Estimates, from a fitted model

# ML-estimated elastic modulus [GPa]; ML-estimated volume per atom [Å³ per atom]; ML-estimated Debye temperature [K]; ML-estimated incompressibility [GPa]
ZnGeH6, 29 11.49 307 15
ZrPd2, 110 16.81 239 150
CeP8Rh4, 240 15.57 483 170
Ti0.18V0.82C, 470 9.44 937 280
Nb0.25Ta0.75C0.87, 470 11.40 579 320
Ge7Si6Rh16, 210 14.07 350 190
YB2O2, 220 11.06 605 140
EuTlPt, 73 23.6 160 76